Surrogate-model predictions

When the Si_Mo–Sr_Mo center in molybdenite (MoS2) [P63/mmc] is calculated with surrogate DFT-HSE06 (remark: shallow levels aren't counted), the transition level above valence band (-1/-2) is 0.66 eV.